This document contains no calculations or measurements, only machine-learned estimates of what each named method would give. Some random noise has been added.

Within the ML-predicted r2SCAN approximation, the dopant segregation energy (best interface site relative to the semiconductor interior, negative if the interface is preferred) for the Zr3Au/Ge (001) heterointerface hosting an interstitial Na atom (remark: an idealized interface) takes the value -1.6 eV.
For an interface between CuAl and Si (110) containing the Bi-on-Si substitution (remark: an idealized interface), the segregation energy per dopant atom expected from ML-predicted r2SCAN is -1.25 eV.
Our ML-predicted r2SCAN estimate of the segregation energy for Gd on SiGe (001) with the Mg_Si substitutional defect at the interface (remark: an idealized interface) is -2.28 eV.
We report the ML-predicted r2SCAN energy of segregation (dopant at the optimal interface site minus dopant in the semiconductor) for B occupying one Si site at the interface between a-ZrO1.71N0.19 and SiGe3 (001) (remark: an idealized interface; a learned potential made the glass) as -0.4 eV.
Modelling a single Ru interstitial at the interface of NbB on Si (001) (remark: an idealized interface) with ML-predicted r2SCAN, one finds that the energy of segregation (dopant at the optimal interface site minus dopant in the semiconductor) is -2.92 eV.
We report the ML-predicted r2SCAN best-site segregation energy (interface minus semiconductor interior) for an interstitial Ni atom in the interfacial region of CoSi/Si (110) (remark: an idealized interface) as -2.1 eV.
In the ML-predicted r2SCAN description of the Mo_i defect at the interface between Os and Si (110) (remark: an idealized interface), the segregation energy (energy change on moving the dopant from inside the semiconductor to its most stable interface site) is -2.2 eV.
Result for the Ni_i defect at the Si (111) face beneath a layer of VGe2 (CrSi2 type) (remark: an idealized interface), ML-predicted r2SCAN level, minimum segregation energy (interface minus semiconductor interior, at the most favourable site): -1.54 eV.
Result for Ga substituting for Si at the buried interface of TiCr2-covered Si (111) (remark: an idealized interface), ML-predicted r2SCAN level, interface segregation energy: -1.0 eV.
In the ML-predicted r2SCAN description of IrSi on Si (110) with interstitial Fe at the interface (remark: an idealized interface), the interfacial segregation energy is -2.1 eV.
The predicted segregation energy (best interface site versus semiconductor bulk, negative values favour pile-up) for substitutional Sn at the plane of contact between Ir2Si (Co2Si type) and SiGe (001) (remark: an idealized interface), using ML-predicted r2SCAN, is 0.2 eV.
The bulk-to-interface transfer energy (dopant energy at the best interface site minus that in the semiconductor) that ML-predicted r2SCAN assigns to Ru on Si (111) with one Ni atom in an interstitial position at the interface (remark: an idealized interface) is -1.3 eV.
